Within ML-DFT-r2SCAN, AgNbO$_3$ (space group Cmcm) is found to have an electron mass parallel to the c-axis of 0.4 m_0.